Estimates, from a fitted model

For each compound: ML-estimated band gap [electronvolts]; ML-estimated formation energy [eV/atom]; ML-estimated melting point [kelvin]
K3Bi11Te16, 0.21 -0.34 910
Be0.9Mg0.1O, 9.31 -3.1 2000
Cr0.42Ga0.58CuO2, 2.89 -1.7 1800
CsTa3(TeO6)2, 3.88 -2.4 1500
SrCaAs2O7 (space group P21/c), 4.92 -2.4 1500
CrTeI, 0.79 -0.47 1100
Ge0.52Sn0.48O2, 3.99 -2.0 1700
Bi1.95Sb0.05Te3, 0.17 -0.16 860
Rb0.5K0.5BiS2, 1.35 -0.8 1100
Pr5P2ClO10, 4.59 -3.4 2000
GeN, 2.22 -0.18 1400
La2Co0.85Fe0.15RuO6, 0.47 -2.6 1800
Ag3KSm2Te5 (space group Cmcm), 1.20 -1.0 1200
TaSBr2, 1.20 -1.1 930
K2HCl0.05I0.95Se, 3.71 -1.1 660
LaSiAgSe4, 2.45 -1.1 1300
MgH11Br2O6, 5.85 -1.2 550
Mn(BrO3)2 (space group P21), 2.57 -0.44 530
FeI1.96Cl0.04, 4.85 -0.42 870
BiSnSe3, 0.54 -0.39 930
Si0.34Ge0.66, 1.01 -0.04 1200
Sb4O2S, 1.22 -0.73 920
BaGdAgSe3, 2.10 -1.7 1500
P2NiS6, 1.62 -0.35 870